Surrogate-model predictions

* alpha-quartz GeO2 [P3121], Si on Ge's site next to interstitial K: ML-estimated DFT-HSE06 pair binding energy for Fermi level in the middle of the gap (positive = bound) 0.01 eV
* 4H-SiC, sulfur incorporated on the carbon sublattice neighboring gold incorporated on the carbon sublattice: estimated DFT-HSE06 (remark: shallow levels aren't counted) (3+/2+) level relative to the valence band maximum 0.14 eV